Estimated by a model fitted to DFT

Calculations on the La_Hf-Sb_Hf complex in HfZrO4 (Pc) (an ordered alloy) with estimated HSE06 yield a pair binding energy at total charge 0 of 0.28 eV.
Calculations on the Ba_Ga-O_i complex in beta-Ga2O3 (C2/m) with surrogate HSE06 yield a reaction energy gain for Ba_Ga(-1) + O_i(+1) → Ba_Ga–O_i(0) of 1.19 eV.
With estimated HSE06, we obtain for a nearest-neighbor pair of a Cr atom at an interstitial site and the Si vacancy in diamond cubic Si (Fd-3m) a Fermi-level-dependent binding energy at the conduction band's bottom of 2.68 eV.
Calculations on Li replacing an Al atom paired with a S_O substitution in α-Al2O3 (R-3c) with surrogate HSE06 (remark: shallow levels aren't counted) yield a -1/-2 charge-state transition energy above the VBM of 3 eV.
With ML-predicted HSE06, we obtain for a complex of a Re atom occupying a Hf site and Ta substituting for Hf in monoclinic HfO2 (remark: shallow levels aren't counted) a thermodynamic -2/-3 level above the valence band of 5.52 eV.
With estimated HSE06, we obtain for one Cl atom in place of a host C atom directly beside the Na interstitial in 4H-SiC (remark: shallow levels aren't counted) a transition level above valence band (+4/+3) of 1.11 eV.
Calculations on the I_O substitutional defect directly beside the Na_Ti substitutional defect in anatase TiO2 (I41/amd) with surrogate HSE06 yield a stabilization energy of the pair in I_O(+1) + Na_Ti(-3) → I_O–Na_Ti(-2) of 0.81 eV.
Calculations on P in place of one N atom beside Cl substituting for N in wurtzite GaN with ML-estimated HSE06 yield a E_B (neutral) of 0.1 eV.
With ML-predicted HSE06, we obtain for the K_i defect with the B-on-Ga substitution as its nearest neighbour in zinc-blende GaAs an energy gain upon B_Ga(0) + K_i(+1) → B_Ga–K_i(+1) of -0.06 eV.
With ML-estimated HSE06, we obtain for the nearest-neighbour configuration of the In-on-Zr substitution and substitutional Sn on the Zr site in monoclinic ZrO2 (P21/c) a neutral-state association energy of 0.15 eV.
Calculations on the Fe_Si-Sn_Si complex in β-Si3N4 (P63/m) with ML-predicted HSE06 (remark: shallow levels aren't counted) yield a -1/-2 ionization level above the VBM of 3.9 eV.
With ML-HSE06, we obtain for the Cu_Ti-Si_Sr complex in antiferrodistortive SrTiO3 a binding energy of the complex formed via Cu_Ti(+1) + Si_Sr(+2) → Cu_Ti–Si_Sr(+3) of 0.49 eV.
Calculations on Mn on the Zn site next to a P_Zn substitution in B4 ZnO with estimated HSE06 yield a binding energy (positive if they attract) (Mn_Zn(0) + P_Zn(+3) → Mn_Zn–P_Zn(+3)) of 0.29 eV.
With estimated HSE06, we obtain for a nearest-neighbor pair of strontium replacing a lanthanum atom and silver replacing a lanthanum atom in hexagonal La2O3 (P-3m1) a binding energy (positive if they attract) (Ag_La(-2) + Sr_La(-1) → Ag_La–Sr_La(-3)) of -0.09 eV.
With ML-predicted HSE06, we obtain for Te on the O site beside a Cd atom occupying an In site in bixbyite In2O3 a binding energy for Cd_In(-1) + Te_O(+2) → Cd_In–Te_O(+1) of 1.53 eV.
Calculations on a complex of Si at a site normally held by C and the Cl_C substitutional defect at nearest-neighbour separation in diamond with ML-predicted HSE06 yield a binding energy (positive if they attract) (between neutral defects) of 0.44 eV.
With estimated HSE06, we obtain for migration of interstitial Pd in WSe2 (P63/mmc) (bulk 2H, charge +2) a migration enthalpy of 1.2 eV.